ML estimates

At the ML-r2SCAN+rVV10 with HSE06 band edges level, Ni(111) deposited on CaF2(111) shows a Schottky barrier height for electrons of 3.82 eV. According to ML-r2SCAN+rVV10 with HSE06 band edges, Rh(111) deposited on BaWO4(001) has a Schottky barrier height for electrons of 2.36 eV.